# ML estimates for known or invented materials

Task: estimate the ML-r2SCAN+rVV10 result for tetragonal La3SbHO2Cl [P4/nmm].
Answer: incompressibility 68 GPa

Q: What does ML-r2SCAN+rVV10 give for cubic LiCl [Fm-3m]?
A: The incompressibility is 37 GPa.

Q: What does ML-r2SCAN+rVV10 give for orthorhombic Sr2SnC3 [Pmmm]?
A: The incompressibility is 60 GPa.

Q: What does ML-r2SCAN+rVV10 give for monoclinic MnSiSe4 [P2/m]?
A: The incompressibility is 37 GPa.

Task: estimate the ML-DFT (r2SCAN) result for cubic Zn6Fe8Sb3Ir6 [Fd-3m].
Answer: incompressibility 162 GPa

Q: What does ML-r2SCAN+D4 give for HfMnAg2 [P4mm]?
A: The incompressibility is 108 GPa.

Q: What does ML-DFT (r2SCAN) give for hexagonal Sc3Mn3Al7Ga5 [P63/mmc]?
A: The incompressibility is 91 GPa.

Task: estimate the ML-r2SCAN+rVV10 result for orthorhombic TlIn3FeTe6 [Pmn21].
Answer: incompressibility 22 GPa

Q: What does ML-DFT (r2SCAN) give for monoclinic Sc7Al(SbS4)8 [C2/m]?
A: The incompressibility is 29 GPa.

Task: estimate the ML-DFT (r2SCAN) result for La4InSn3 [Pmm2].
Answer: incompressibility 56 GPa

Task: estimate the ML-DFT (r2SCAN) result for monoclinic In2Ni6SnPbS4 [P2/m].
Answer: incompressibility 83 GPa

Task: estimate the ML-DFT (r2SCAN) result for trigonal BiGaWO6 [P31c].
Answer: incompressibility 117 GPa